Predictions of a model fitted to DFT for real and hypothetical materials (not simulated directly)

ML-HSE06 run on SrCa2Zn3P3 (space group P4mm, tetragonal) finished: predicted band gap = 0.0 eV
ML-HSE06 run on BaCuS (space group Cmcm) finished: predicted band gap = 0.0 eV
ML-r2SCAN on a learned potential's paths run on BaPtSeO6 (space group P312, trigonal), migration of the platinum vacancy, ion charge: 3, path: the easiest finished: migration barrier = 2.5 eV
ML-r2SCAN and r2SCAN+rVV10 run on ScInS3 (space group Pnma, orthorhombic) finished: static permittivity = 13